Surrogate-model predictions

PtCoO<sub>2</sub>(01-12) [R-3m]/FeCo(110) [Pm-3m]
functional: ML-predicted r2SCAN+rVV10
work of separation W<sub>sep</sub>: 3.19 J/m²

P4/mmm FePt(001) on Fd-3m LaPt2(111)
functional: ML-predicted r2SCAN+rVV10
work of separation W<sub>sep</sub>: 3.47 J/m²

MoGe<sub>2</sub>(100) [Pnma]/TiSi<sub>2</sub>(010) [Cmcm]
functional: ML-predicted r2SCAN+rVV10
work of separation W<sub>sep</sub>: 3.16 J/m²

Ga(010) coating on rock salt-type BaO(001)
functional: ML-predicted r2SCAN+rVV10
remark: this method failed a lab check: a work of adhesion's change between two substrates
work of separation W<sub>sep</sub>: 0.97 J/m²

LaCd(111) [Pm-3m]/Ta<sub>2</sub>GaC(0001) [P6<sub>3</sub>/mmc]
functional: ML-predicted r2SCAN+rVV10
work of separation W<sub>sep</sub>: 2.9 J/m²

Cu<sub>2</sub>CdSiTe<sub>4</sub>(001) [I-42m]/InGaAs<sub>2</sub>(001) [P-4m2] [zincblende (100)]
functional: ML-predicted r2SCAN+rVV10
work of separation W<sub>sep</sub>: 0.84 J/m²

RuAl(111) [Pm-3m]/Sn(110) [I4<sub>1</sub>/amd]
functional: ML-predicted r2SCAN+rVV10
work of separation W<sub>sep</sub>: 3.74 J/m²

Hf<sub>5</sub>Ge<sub>3</sub>(10-10) [P6<sub>3</sub>/mcm]/Pd<sub>3</sub>B(001) [Pnma]
functional: ML-predicted r2SCAN+rVV10
work of separation W<sub>sep</sub>: 4.33 J/m²